According to ML-DFT (r2SCAN), Cu$_{3}$AgLi$_{4}$F$_{12}$ (Im$\bar{3}$) has a square root of the mean-square Fermi velocity of 0.491 ×10⁵ m/s.

According to ML-DFT (r2SCAN), Ga$_{2}$MgY (Fm$\bar{3}$m) has a lightness (L*) of 82.9.